Estimates for ideal, clean interfaces

Q: What does ML-r²SCAN+rVV10 give for P63/mmc NiAs(10-11) on P212121 BaGeO3(001) (remark: this method failed a lab check: work of separation)?
A: The work per unit area to separate the interface into two free surfaces is 1.03 J/m².

Task: estimate the ML-r²SCAN+rVV10 result for Aem2 Ta3S2(010) on I4/m Nb5Te4(110).
Answer: work per unit area to separate the interface into two free surfaces 0.63 J/m²